Machine-learning estimates, not calculations

[estimated r²SCAN+rVV10] Ta2Te3 (20-1) (C2/m)/HoRh (100) (Pm-3m): work of separation = 1.72 J/m²
[estimated r²SCAN+rVV10] P63/mmc NiSb(10-10) on P63/mmc LiNbO2(0001) (remark: this method failed a lab check: work of separation): work of separation = 0.88 J/m²
[estimated r²SCAN+rVV10] HoAuSn (110) (F-43m)/K2PtCl6 (110) (Fm-3m): work of separation = 1.55 J/m²
[estimated r²SCAN+rVV10] BaAg2 (011) (Imma)/NbP (001) (I4_1md): work of separation = 1.91 J/m²
[estimated r²SCAN+rVV10] Fm-3m Ni(110) on Fm-3m Pt(111): work of separation = 4.54 J/m²
[estimated r²SCAN+rVV10] ZrSiSe (001) (P4/nmm)/K2SnCl6 (100) (Fm-3m) (remark: this method failed a lab check: work of separation): work of separation = 0.18 J/m²
[estimated r²SCAN+rVV10] fluorite-structured CaF2 (110) covered by Au (001) (remark: this method failed a lab check: a work of adhesion's change between two substrates): work of separation = 0.53 J/m²
[estimated r²SCAN+rVV10] TbAs (100) (Fm-3m)/Ir (111) (Fm-3m): work of separation = 2.92 J/m²
[estimated r²SCAN+rVV10] Nb5Si3 (110) (I4/mcm)/Al (100) (Fm-3m): work of separation = 3.55 J/m²
[estimated r²SCAN+rVV10] Im-3m Mo(110) on Cmcm FeAl6(100): work of separation = 4.09 J/m²
[estimated r²SCAN+rVV10] P21/c Pd7Se2(100) on Fm-3m Li2O(111) (remark: this method failed a lab check: work of separation): work of separation = 0.71 J/m²
[estimated r²SCAN+rVV10] HfSiS (001) (P4/nmm)/V (110) (Im-3m): work of separation = 3.09 J/m²
[estimated r²SCAN+rVV10] Sc5Si3 (10-10) (P6_3/mcm)/NdCd (100) (Pm-3m): work of separation = 2.35 J/m²
[estimated r²SCAN+rVV10] I41md NbAs(001) on Pm-3m CoGa(111): work of separation = 5.06 J/m²
[estimated r²SCAN+rVV10] Fe (110) (Im-3m)/BaTiO3 (100) (Amm2) (remark: this method failed a lab check: work of separation): work of separation = 1.99 J/m²
[estimated r²SCAN+rVV10] ScNi2 (111) (Fd-3m)/TiSi2 (010) (Cmcm): work of separation = 4.22 J/m²
[estimated r²SCAN+rVV10] Sr2Nb5O9 (001) (P4/mmm)/V3B2 (100) (P4/mbm): work of separation = 3 J/m²
[estimated r²SCAN+rVV10] ZrNi3 (10-10) (P6_3/mmc)/In (110) (I4/mmm): work of separation = 2.95 J/m²
[estimated r²SCAN+rVV10] Pt (100) (Fm-3m)/RuIn3 (001) (P4_2/mnm) (remark: this method failed a lab check: work of separation): work of separation = 3.3 J/m²
[estimated r²SCAN+rVV10] ScAl3C3 (0001) (P6_3/mmc)/MnPS3 (001) (C2/m): work of separation = 1.19 J/m²
[estimated r²SCAN+rVV10] WP2 (010) (Cmc2_1)/InI (001) (Cmcm) (remark: this method failed a lab check: work of separation): work of separation = 0.39 J/m²
[estimated r²SCAN+rVV10] I4/mmm Gd2BiO2(103) on P63/mcm Hf5Ge3(10-11): work of separation = 2.29 J/m²
[estimated r²SCAN+rVV10] NbO (100) (Pm-3m)/ScGe (111) (Cmcm): work of separation = 2.98 J/m²
[estimated r²SCAN+rVV10] GdSb (100) (Fm-3m)/ScB2 (10-11) (P6/mmm): work of separation = 1.58 J/m²
[estimated r²SCAN+rVV10] Pm-3m ThTe(110) on I4/mmm NbGa3(101): work of separation = 2.07 J/m²
[estimated r²SCAN+rVV10] Mo2N (101) (I4_1/amd)/Er2O2Se (0001) (P-3m1) (remark: this method failed a lab check: work of separation): work of separation = 2.26 J/m²
[estimated r²SCAN+rVV10] Zr3Te (100) (I-4)/MgBe2N2 (10-11) (P-3m1) (remark: this method failed a lab check: work of separation): work of separation = 1.16 J/m²
[estimated r²SCAN+rVV10] V3Sn (110) (Pm-3n)/NbSe3 (001) (P2_1/m): work of separation = 3.66 J/m²
[estimated r²SCAN+rVV10] Fm-3m Pd(110) on Pm-3m Cu3Au(110): work of separation = 4.46 J/m²
[estimated r²SCAN+rVV10] Zr3Te (110) (I-4)/Be (0001) (P6_3/mmc): work of separation = 3.5 J/m²
[estimated r²SCAN+rVV10] YSi2 (11-20) (P6/mmm)/V3B4 (112) (Immm): work of separation = 2.72 J/m²
[estimated r²SCAN+rVV10] P63/mmc Ru2B3(10-10) on C2/m SrBi2O4(100) (remark: this method failed a lab check: work of separation): work of separation = 0.72 J/m²